Estimates, from a fitted model

# ML-estimated average atomic volume [Å³]; ML-estimated Debye temperature θ_D [kelvins]
KLi2FeP2O8: 11.9, 510
CsCu2NbS4: 25, 220
Gd₂O₂.₉₄S₀.₀₆: 15.7, 370
Gd3H3O12W2: 11.9, 360
BPH9C6S3: 12.5, 230
Cr1 H8 N2 O8 Rb1: 9.9, 310
K4SnSe4: 34, 160
BeH9C4SI2: 14.2, 190